Please note that all values here are machine-learned estimates of the indicated method's results, not actual calculations or measurements. Some random noise has been added.

Note that the ML-predicted hybrid DFT (HSE06) E_bind for neutral pair from neutral constituents (> 0 is attractive) for a pair made of Zn at an interstitial site and Ti at an interstitial site (Zn_{i}–Ti_{i}) in C-type Sc2O3 is 0.6 eV.
If ML-predicted hybrid DFT (HSE06) is used for the Li_Si–Zr_Si complex in 4H-carborundum, the resulting E_b for neutral pair from neutral constituents (energy cost of separating the pair) is 0.4 eV.
This section concerns a pair made of a substitutional Bi impurity at the Sb site and a substitutional Zr impurity at the Ga site in gallium(III) antimonide, whose complex binding energy (> 0 is attractive) for neutral defects in ML-predicted hybrid DFT (HSE06) is 0.19 eV.
Within the ML-predicted hybrid DFT (HSE06) approximation, the pair binding energy for neutral defects (positive = bound) for a vacancy of La next to Hf on La's site in hexagonal La2O3 (P-3m1) takes the value 3.2 eV.
Checked the ML-predicted hybrid DFT (HSE06) complex binding energy for neutral defects (positive = bound) for Mn$_{i}$-Ge$_{Ca}$ in cubic CaF$_{2}$ and got about 2.8 eV.
For reference, the ML-predicted hybrid DFT (HSE06) complex binding energy (neutral defects, isolated defects minus complex) for Sb on C's site next to interstitial Ta in 3C-SiC (F-43m) is 0.07 eV.
ML-predicted hybrid DFT (HSE06) puts the pair binding energy for neutral pair from neutral constituents (energy released on pairing) for In on Ti's site next to P on O's site in rutile TiO2 (P42/mnm) at about 2.7 eV.
For the E_b for neutral defects (energy cost of separating the pair) of a Sn–As defect pair (Sn_Ce–As_O) in fluorite CeO₂, ML-predicted hybrid DFT (HSE06) yields 3.50 eV.
Next is a Fe–Nb defect pair (Fe_i–Nb_i) in cuprite (Cu2O), where ML-predicted hybrid DFT (HSE06) puts the complex binding energy (isolated defects minus complex) for neutral pair from neutral constituents at about 2.6 eV.
In this work, the E$_{bind}$ for neutral defects (positive if bound) for a Br–vacancy defect pair (Br$_{O}$–V$_{Hf}$) in ordered Hf$_{0.5}$Zr$_{0.5}$O$_{2}$ (Pc, monoclinic, ordered alloy phase) at the ML-predicted hybrid DFT (HSE06) level is about 6.6 eV.
